{"compound": "Hf₂Zr₂Mg₃", "space_group": "P4̄m2", "method": "ML-r2SCAN", "reflectivity at 550 nm [%]": 64.4}
{"compound": "Nb₆MgO₁₆", "space_group": "Cm", "method": "ML-r2SCAN", "Young's modulus of elasticity [GPa]": 176}
{"compound": "SnSrBaO₄", "space_group": "Cmcm", "system": "temp. 300 K", "method": "ML-r2SCAN", "c-axis phonon thermal conductivity kph [W m-1 K-1]": 3.47}
{"compound": "NiB₂F₈", "space_group": "Cmcm", "method": "ML-r2SCAN+rVV10 and r2SCAN", "vibrational frequency with the highest IR intensity [cm-1]": 1049}
{"compound": "Nb₃InO₈", "space_group": "P2₁/c", "system": "W_Nb, Δμ at the growth limit of lowest defect ΔHf", "method": "ML-r2SCAN with HSE06 band edges", "remark": "further charges may be stable", "E_f(q = +1, EF = E_VBM) [eV]": -1.43}
{"compound": "Au₉Fe₄Al₈Zr₆Y", "space_group": "P3̄m1", "method": "ML-r2SCAN", "maximum local spin magnetic moment μ_spin within a sphere [Bohr magnetons]": 1.98}
{"compound": "AgMgEu", "space_group": "P6̄2m", "system": "Va_Eu⁰, Eu-rich chemical potentials", "method": "ML-r2SCAN", "total magnetic moment change ΔM [Bohr magnetons]": 4.17}
{"compound": "Ag₄Te₂OCl₁₀", "space_group": "I4/mmm", "method": "ML-r2SCAN+rVV10", "mh* (ab plane) [m_0]": 4.3}